Provenance: each value below was estimated by a machine-learned model emulating the named method, and none was calculated or measured. Some random noise has been added.

In this work, the best-site segregation energy for an interface between TaPt3 and Si(110) containing the Al_Si substitutional defect (remark: an idealized interface) at the ML-predicted DFT (r2SCAN) level is about -1.6 eV.
Result for arsenic substituting for Ge at the interface of Al0.8Y0.2O1.5 on Ge(100) (remark: an idealized interface; a learned potential made the glass), ML-predicted DFT (r2SCAN) level, dopant segregation energy (positive if the dopant prefers the semiconductor interior to every interface site): -0.6 eV.
For one sulfur atom in place of a host Si atom placed at the Hf2La2O7-on-Si(100) interface (remark: an idealized interface; a learned potential made the glass), ML-predicted DFT (r2SCAN) gives the best-site segregation energy as -1.1 eV.
Estimated dopant segregation energy (best interface site relative to the semiconductor interior, negative if the interface is preferred) for the Nb3Rh/Si(100) interface with the aluminum-on-Si substitution (remark: an idealized interface) (ML-predicted DFT (r2SCAN)): -1.74 eV.
